Estimates for ideal, clean interfaces

At the surrogate r2SCAN+rVV10 level, a rhombohedral YOF(0001)/trigonal Se(10-10) junction shows a work of separation (WoS) of 0.25 J/m².

According to surrogate r2SCAN+rVV10, a hexagonal TlInS2(0001)/tetragonal CuGaSe2(101) junction has a work of separation (WoS) of 0.34 J/m².

At the surrogate r2SCAN+rVV10 level, Ga(010) deposited on B-terminated MgB2(0001) (aluminium diboride type) (remark: this method has passed no lab check, and failed one on pairs that react) shows an interfacial cleavage energy of 3.16 J/m².

According to surrogate r2SCAN+rVV10, Sr(111) deposited on PbWO4(101) (scheelite type) (remark: this method failed a lab check: a work of adhesion's change between two substrates) has an interfacial cleavage energy of 1 J/m².

According to surrogate r2SCAN+rVV10, a hexagonal TiSe(10-10)/monoclinic NbSe3(001) junction has a work of separation (WoS) of 0.88 J/m².

At the surrogate r2SCAN+rVV10 level, a cubic HoMg(100)/cubic V3Sb(100) junction shows a work of separation (WoS) of 2.83 J/m².

At the surrogate r2SCAN+rVV10 level, a tetragonal NbIr(100)/trigonal TiSe2(0001) junction shows a work of separation (WoS) of 2.26 J/m².

At the surrogate r2SCAN+rVV10 level, a hexagonal ZrB2(10-11)/orthorhombic Ag3Sn(001) junction shows a work of separation (WoS) of 2.05 J/m².

According to surrogate r2SCAN+rVV10, a tetragonal NbP(101)/trigonal La2O3(0001) junction (remark: this method failed a lab check: work of separation) has a work of separation (WoS) of 1.51 J/m².

At the surrogate r2SCAN+rVV10 level, Na(110) on MoSi2(101) (molybdenum disilicide structure) (remark: this method has passed no lab check, and failed one on pairs that react) shows an interfacial cleavage energy of 1.5 J/m².

At the surrogate r2SCAN+rVV10 level, a cubic LuIr2(111)/hexagonal Os(0001) junction shows a work of separation (WoS) of 5.58 J/m².

At the surrogate r2SCAN+rVV10 level, a hexagonal Nb4AlC3(0001)/TiSi2(001) (Fddd) junction shows a work of separation (WoS) of 4.35 J/m².